Approximate values: calculated results with some random noise added.

In this work, the binding energy of the complex (energy cost of separating the pair) for (Zn_Ga-V_Ga)^0 from Zn_Ga^- + V_Ga^+ for the V_Ga–Zn_Ga pair in monoclinic gallium oxide (remark: Zn_Ga–v_Ga can rearrange into a lower defect; v_Ga(+1) can rearrange into a lower defect; the host may rearrange around v_Ga(+1); v_Ga can rearrange into a lower defect) at the approximate DFT (r2SCAN) level is 0.16 eV.
The approximate hybrid DFT (HSE06) binding energy of the complex (energy cost of separating the pair) for EF at midgap for the C_O–Al_In pair in bixbyite indium oxide (remark: Al_In–C_O(+6) may not be converged; C_O(+6) may not be converged) is 1.5 eV.
Based on approximate hybrid DFT (HSE06), the binding energy of the complex (energy cost of separating the pair) for EF at the VBM for Ga on Si's site next to S on Si's site in diamond cubic Si (Fd-3m) is estimated at 1.41 eV.
The entry for the V_Sn–Nb_Sn pair in rutile tin dioxide (P42/mnm, No. 136) (remark: the host may rearrange around Nb_Sn–v_Sn(0); Nb_Sn–v_Sn can rearrange into a lower defect; v_Sn(0) can rearrange into a lower defect; the host may rearrange around v_Sn(0); v_Sn can rearrange into a lower defect) records the approximate hybrid DFT (HSE06) binding energy of the complex (energy cost of separating the pair) for EF at midgap as about 1.52 eV.
Modelling the H_i–F_i pair in low quartz (silica) (remark: F_i(+1) can rearrange into a lower defect; F_i can rearrange into a lower defect) with approximate hybrid DFT (HSE06), one finds that the binding energy of the complex (energy cost of separating the pair) for EF at the VBM is about -0.63 eV.
For the binding energy of the complex (energy cost of separating the pair) for (V_Zn-V_Zn)^2- from V_Zn^- + V_Zn^- for a vacancy of Zn next to a vacancy of Zn in zinc-blende ZnSe (F-43m) (remark: v_Zn–v_Zn can rearrange into a lower defect), the approximate DFT (r2SCAN) value is 0.1 eV.
Entry for the V_O–Zr_In pair in c-indium oxide: approximate hybrid DFT (HSE06) binding energy of the complex (energy cost of separating the pair) for (Zr_In-V_O)^2+ from Zr_In^+ + V_O^+ = -0.52 eV.
The short answer is that the approximate PBE0 binding energy of the complex (energy cost of separating the pair) for (Si_Sc-V_Sc)^3+ from Si_Sc^+ + V_Sc^2+ for the V_Sc–Si_Sc pair in cubic scandium oxide (remark: the host may rearrange around Si_Sc–v_Sc(+3); the host may rearrange around v_Sc(+2); a lower state of v_Sc(+2) may be missing) is about 1.1 eV.
For Ti on Al's site next to Zn on Al's site in alpha-Al2O3 (R-3c), we find the approximate hybrid DFT (HSE06) binding energy of the complex (energy cost of separating the pair) for EF at midgap to be 0.67 eV.
Method: approximate hybrid DFT (HSE06); property: binding energy of the complex (energy cost of separating the pair) for EF at the CBM; structure: the F_i–F_i pair in zincblende Si0.5Ge0.5 (ordered arrangement of the alloy atoms) (remark: F_i–F_i(0) can rearrange into a lower defect; F_i can rearrange into a lower defect); value: -0.33 eV.
The approximate hybrid DFT (HSE06) binding energy of the complex (energy cost of separating the pair) for (C_Ga-Mn_Ga)^3+ from C_Ga^+ + Mn_Ga^2+ for the Mn_Ga–C_Ga pair in wurtzite gallium nitride (P63mc, No. 186) is about 0.3 eV.
Turning to the Ga_Zr–Ca_Zr pair in m-zirconia, the approximate PBE0 binding energy of the complex (energy cost of separating the pair) for (Ca_Zr-Ga_Zr)^3- from Ca_Zr^2- + Ga_Zr^- amounts to -0.11 eV.
Applied to the F_i–Be_Si pair in 4H-silicon carbide (remark: Be_Si–F_i can rearrange into a lower defect), approximate DFT (r2SCAN) gives the binding energy of the complex (energy cost of separating the pair) for (Be_Si-F_i)^3- from Be_Si^2- + F_i^- as -0.8 eV.
The approximate DFT (r2SCAN) functional places the binding energy of the complex (energy cost of separating the pair) for (Ge_Ga-Sn_Ga)^2+ from Ge_Ga^+ + Sn_Ga^+ for the Sn_Ga–Ge_Ga pair in wurtzite gallium nitride at -0.53 eV.
For the N_O–La_Zr pair in ordered Hf0.5Zr0.5O2 (Pc, No. 7, ordered arrangement of the alloy atoms), approximate DFT (r2SCAN) gives the binding energy of the complex (energy cost of separating the pair) for (La_Zr-N_O)^2+ from La_Zr^- + N_O^3+ as 0.6 eV.
The value we adopt for the approximate hybrid DFT (HSE06) binding energy of the complex (energy cost of separating the pair) for (C_O-Ga_i)^3+ from C_O^0 + Ga_i^3+ of C on O's site next to interstitial Ga in beta-Ga2O3 (C2/m) is 0.4 eV.
The approximate hybrid DFT (HSE06) functional places the binding energy of the complex (energy cost of separating the pair) for (Ga_Ti-Nb_Ti)^+ from Ga_Ti^0 + Nb_Ti^+ for the Nb_Ti–Ga_Ti pair in rutile titanium dioxide (remark: sensitive to the host's soft mode) at -0.5 eV.
